Br4KNaRb2 [P2/m, #10] by ML-HSE06 → predicted band gap E_g 5.4 eV
YNO2Se [Cmc21] by ML-GW (G0W0@r2SCAN) → predicted band gap E_g 4.1 eV
AgRu3 [I4/mmm, #139] by ML-HSE06 → predicted band gap E_g 0.0 eV
CoO8Sr7 [Cccm, #66] by ML-HSE06 → predicted band gap E_g 3.9 eV
CoGaSn2Te [P4/mmm, #123] by ML-HSE06 → predicted band gap E_g 0.0 eV
AgLa3O5 [I4132, #214] by ML-HSE06 → predicted band gap E_g 3.6 eV
Cu2Ge3Sn3Te8 [R3m, #160] by ML-HSE06 → predicted band gap E_g 0.2 eV
BiIn2MnS6 [P21/m, #11] by ML-HSE06 → predicted band gap E_g 1.2 eV
I9In4K2Na3 [I4/mmm, #139] by ML-HSE06 → predicted band gap E_g 1.9 eV
Cu6P2H6N3Cl [P222] by ML-HSE06 → predicted band gap E_g 2.1 eV
platinum(II) sulfate (PtSO4) [Pccm, #49] by ML-HSE06 → predicted band gap E_g 3.3 eV
AgPS3 [C2/m, #12] by ML-GW (G0W0@r2SCAN) → predicted band gap E_g 2.7 eV
Ga2MgS2Se2 [R-3m, #166] by ML-HSE06+D3 → predicted band gap E_g 2.2 eV
Ag15As3Se20V2 [P41212, #92] by ML-GW (G0W0@r2SCAN) → predicted band gap E_g 0.8 eV
BaSe6SnY2 [P21/m, #11] by ML-GW (G0W0@HSE06) → predicted band gap E_g 1.3 eV
Au3BiBr20O56 [P-1, #2] by ML-HSE06+D3 → predicted band gap E_g 3.2 eV